Estimates, from a fitted model

Columns: ML-estimated static dielectric constant; ML-estimated thermal conductivity κ [W/(m K)]; ML-estimated band-gap energy [eV]; ML-estimated heat of formation [eV/at.]
Tm₄Hf₃O₁₂ = 20.1, 2.35, 5.41, -3.9
Na₅DyTe₄O₁₆ (I4₁/a) = 11.6, 1.73, 3.61, -1.8
Tl3VO4 = 18.8, 0.96, 2.56, -1.6
Ba₂CoTi₂O₇ = 17.4, 1.66, 2.60, -3.0
RuSnAs (P63mc) = 34.9, 5.9, 0.29, -0.29
CaYb₂Ti₃O₁₀ = 53, 2.09, 3.16, -3.5
LiMo₂AsO₈.₉₂S₀.₀₈ = 10.2, 2.22, 3.13, -1.9
FeIn1.92Ga0.08S4 (Fd-3m) = 13.7, 2.07, 1.49, -0.69
Rb2CGe3O9 = 7.8, 1.82, 5.08, -2.0
AgYMoWO₈ = 13.5, 1.75, 3.01, -2.3
SeO = 8.1, 3.74, 3.07, -0.55
Ta2Cu4Si2O13 = 11.0, 3.12, 3.03, -2.2
YTbO3 = 18.0, 3.12, 5.41, -3.9
Cr₇AlS₁₅Cd₃ = 10.6, 3.44, 1.63, -0.9
YTaSnO6 = 18.8, 4.56, 4.20, -3.0
Gd₂AsCl₃ = 13.0, 1.46, 1.81, -2.2
Ba₄NdAl₃O₁₀ = 15.4, 1.37, 5.57, -3.4
Ca₂ZnTeO₆ = 14.8, 2.60, 4.27, -2.4
Sr₂PdC₂O₇ = 7.3, 2.27, 2.97, -2.2
BaSn(CO3)3 = 7.2, 1.94, 4.89, -2.0
Li₀.₉₂Na₀.₀₈I = 14.2, 0.80, 5.87, -1.4
RbMg₀.₉₇VZn₀.₀₃O₄ (Pnma) = 7.2, 1.93, 3.50, -2.6
Ba₂Zn₀.₉₆Fe₀.₀₄Si₂O₇ = 8.7, 2.28, 4.82, -3.1
Eu4GdCr3B4O16 = 10.8, 3.47, 2.29, -3.0